Neural-network predictions

1. Ag (001)/Ti-terminated Ti2AlC (0001) stack: ML-r2SCAN+rVV10 (remark: this method failed a lab check) work of separation 3.3 J/m²
2. Rb7SbS2 (Immm, orthorhombic): ML-r2SCAN+rVV10 bulk modulus 14 GPa
3. amorphous Al96P4 oxynitride with 8% N: ML-r2SCAN+rVV10 (remark: a learned potential made the glass) formation energy -3.0 eV/atom
4. Ni3Fe6SeO15 (R3c): ML-r2SCAN+U shear modulus 82 GPa